# Estimates from a network trained on simulations for known or invented materials (not calculations)

Calculations on a (0 0 1)-oriented orthorhombic Y2TiO5 surface (space group Pnma) (from the bulk band edges) with ML-hybrid DFT (HSE06) yield an E_vac − E_VBM of 6.8 eV.
With ML-DFT (r2SCAN), we obtain for the (131) surface of AgGePSe (space group Pca21) an E_vac − E_VBM of 5.5 eV.
Calculations on tetragonal KLi10Ca3P11O40 (space group P4_1) with ML-DFT (r2SCAN) yield a modulus of rigidity (G) of 29 GPa.
Calculations on tellurium vacancy (V(Te)) diffusion in monoclinic Bi4PoTe4Se (space group Pm) (ion charge: 2, path: the easiest) with ML-r2SCAN+rVV10 on a learned potential's paths yield a migration barrier of 1.2 eV.
With ML-RPBE, we obtain for the (1 0 0) face of cubic PdPS (palladium phosphide sulfide) (space group P2_13) an energy of oxygen adsorption with the revised Perdew–Burke–Ernzerhof (RPBE) functional of 0.6 eV.
Calculations on amorphous Si67Ba18Al15 oxide with ML-r2SCAN+rVV10 (remark: a learned potential made the glass) yield a formation energy of -3.1 eV atom⁻¹.
Calculations on monoclinic Si5F12 (space group P2_1/c) with ML-r2SCAN+rVV10 yield a modulus of rigidity (G) of 9 GPa.
Calculations on amorphous As37Se38S25 with ML-DFT (r2SCAN) (remark: a learned potential made the glass) yield a zero-frequency dielectric constant of 10.
Calculations on triclinic K3InGe2Se7 (space group P-1) with ML-r2SCAN+rVV10 (remark: without LO-TO splitting) yield a maximum zone-center phonon frequency (no LO-TO splitting) of 304 1/cm.
With ML-r2SCAN+U, we obtain for orthorhombic CoMgO4 (space group Fdd2) a modulus of rigidity (G) of 66 GPa.
With ML-r2SCAN with HSE06 band edges, we obtain for Al(Ge) in triclinic SrGeO3 (strontium metagermanate) (space group P-1) (in the growth environment that most promotes this defect) (remark: further charges may be stable) a formation energy with the Fermi level at midgap of 0.7 eV.
With ML-DFT (r2SCAN), we obtain for crystalline Ta3TiN4 on amorphous HfO2 (remark: a learned potential made the glass) an unrelaxed interfacial separation energy per unit area of 1.3 J/m².